Machine-learning estimates, not calculations

At the estimated HSE06 level, Ca on Hf's site next to Sb on Hf's site in Hf0.5Zr0.5O2 in hafnia's polar orthorhombic form, with Hf and Zr in alternate (001) planes (remark: shallow levels aren't counted) shows a E(-1/-3) − E_VBM of 4.22 eV.
According to ML-r2SCAN, vacancy-mediated Sb diffusion in TaN (space group P-6m2) (WC-type, on N's site, paired with a vacancy of N) has a kinetic barrier to long-range diffusion of 5.27 eV.
At the surrogate HSE06 level, a complex of C replacing a B atom and substitutional Cd on the B sublattice in cubic BN shows a stabilization energy of the pair in C_B(+1) + Cd_B(0) → C_B–Cd_B(+1) of 0.63 eV.
At the ML-predicted HSE06 level, B on Ga's site next to interstitial K in wurtzite GaN shows a fixed-charge binding energy (q = +1) of 0.34 eV.
At the ML-estimated HSE06 level, Mg on Ti's site next to interstitial C in rutile TiO2 (remark: shallow levels aren't counted) shows a transition level above valence band (-1/-2) of 2.84 eV.
At the surrogate HSE06 level, a nearest-neighbor pair of a H_i interstitial and a Sr atom occupying a C site in diamond shows a binding energy associated with Sr_C(0) + H_i(0) → Sr_C–H_i(0) of 3.66 eV.
At the estimated r2SCAN level, the K interstitial [+1] in litharge-type SnO shows a migration barrier of 0.53 eV.
According to ML-predicted HSE06, a single Ca atom replacing W directly beside N on the S sublattice in 2H-WS2 has a binding energy of the pair in charge state -1 of 0.69 eV.
According to surrogate HSE06, a nearest-neighbor pair of interstitial H and interstitial Fe in 2H-MoS2 (remark: shallow levels aren't counted) has a +1/0 level, VBM-referenced of 1.09 eV.
At the surrogate HSE06 level, the Cl_O-Cr_i pair in ceria (CeO2) (remark: shallow levels aren't counted) shows a thermodynamic charge transition level (+3/+2) from the valence band of 2.39 eV.
According to estimated HSE06, the Be_Ga-Co_i complex in beta-Ga2O3 (space group C2/m) (remark: shallow levels aren't counted) has a +1/0 charge-state transition energy above the VBM of 3.12 eV.
At the ML-predicted HSE06 level, vacancy-mediated I diffusion in ZrO2 (space group P42/nmc) (tetragonal, on O's site, paired with a vacancy of O, charge +3) shows a long-range migration barrier of 2.03 eV.
According to surrogate r2SCAN, Ga_C + V_C complex in TaC (space group Fm-3m) (rock-salt) has an activation energy for migration of 4.36 eV.
According to ML-estimated HSE06, a complex of Cl replacing an O atom and interstitial Cr in argutite (GeO2) has a binding energy (positive if they attract) (between neutral defects) of 0.26 eV.
At the ML-estimated HSE06 level, a nearest-neighbor pair of a Te_N substitution and substitutional Mn on the Si sublattice in orthorhombic Si2N2O shows a charge-conserving binding energy for Mn_Si(-2) + Te_N(0) → Mn_Si–Te_N(-2) of 1.54 eV.
At the ML-estimated HSE06 level, a nearest-neighbor pair of Ta at a Si site and an As_N substitution in β-Si3N4 shows a binding energy when E_F lies at the valence band's top of -0.49 eV.